Surrogate-model predictions

At the surrogate r²SCAN+rVV10 level, a film of CaO2(001) [I4/mmm] on CdZnTe2(001) [P-4m2] [zincblende (100)] shows a work per unit area to separate the interface into two free surfaces of 0.38 J/m².

According to surrogate r²SCAN+rVV10, a film of YAg(111) [Pm-3m] on Ra(110) [Im-3m] has a work per unit area to separate the interface into two free surfaces of 1.24 J/m².

At the surrogate r²SCAN+rVV10 level, scheelite-structured SrMoO4(001) covered by Ca(001) (remark: this method failed a lab check: a work of adhesion's change between two substrates) shows a reversible work per unit area to separate the interface into two free surfaces of 1.06 J/m².

According to surrogate r²SCAN+rVV10, a film of Zr5Al3C(10-10) [P63/mcm] on WSe2(0001) [P63/mmc] (remark: this method failed a lab check: work of separation) has a work per unit area to separate the interface into two free surfaces of 0.8 J/m².

At the surrogate r²SCAN+rVV10 level, a film of TiTe2(0001) [P-3m1] on RbDyO2(10-11) [R-3m] (remark: this method failed a lab check: work of separation) shows a work per unit area to separate the interface into two free surfaces of 0.31 J/m².

According to surrogate r²SCAN+rVV10, a film of HfB12(100) [Fm-3m] on ZrC(100) [Fm-3m] has a work per unit area to separate the interface into two free surfaces of 3.17 J/m².

At the surrogate r²SCAN+rVV10 level, a film of WB2(0001) [P63/mmc] on CaPtF6(11-20) [R-3] (remark: this method failed a lab check: work of separation) shows a work per unit area to separate the interface into two free surfaces of 4.22 J/m².

According to surrogate r²SCAN+rVV10, a film of Rh(100) [Fm-3m] on Cu2WS4(001) [I-42m] (remark: this method failed a lab check: work of separation) has a work per unit area to separate the interface into two free surfaces of 2.19 J/m².

According to surrogate r²SCAN+rVV10, a film of Mo2C(101) [Pbcn] on PdGa(111) [P213] has a work per unit area to separate the interface into two free surfaces of 3.56 J/m².

According to surrogate r²SCAN+rVV10, P63/mcm Sc5Si3(10-10) on Pnma SrNbO3(100) has a work per unit area to separate the interface into two free surfaces of 2.24 J/m².

According to surrogate r²SCAN+rVV10, a film of HoTl(110) [Pm-3m] on Mo2B(211) [I4/mcm] has a work per unit area to separate the interface into two free surfaces of 3.06 J/m².

According to surrogate r²SCAN+rVV10, Fm-3m HoS(100) on Fd-3m Si(111) (remark: this method failed a lab check: work of separation) has a work per unit area to separate the interface into two free surfaces of 1.64 J/m².